Predictions of a model fitted to DFT (not simulated directly)

Compound  Space group  System  Theory  Ionization energy [eV]
Cs3La2CeTe6(001) slab  C2/m  -  ML-r2SCAN  1.5
LuYN2(10-14) slab  R-3m  -  ML-r2SCAN  3.3
Al3SbP2(116) slab  I-4m2  -  ML-r2SCAN+rVV10  5.5
Y3SiCN3(11-20) slab  P3m1  -  ML-r2SCAN  2.9
AlPO4(101) slab  P42/m  -  ML-r2SCAN  7.8
TiO2(11-21) slab  P-3m1  -  ML-r2SCAN+rVV10  7.7
C5H12N2O3  P2/c  (111) surface  ML-r2SCAN  5.8
Ge5TeO4(010) slab  P21/c  -  ML-r2SCAN+rVV10  4.9
Ti3Al2Mn3O12  Ia-3d  (110) surface  ML-r2SCAN  4.9
PbTh3O8(100) slab  I-43m  -  ML-r2SCAN  5.8
GeNCl(001) slab  Pmmn  -  ML-r2SCAN  7.3
Tl4Sn5S12(1-10) slab  P-1  -  ML-r2SCAN+rVV10  5.8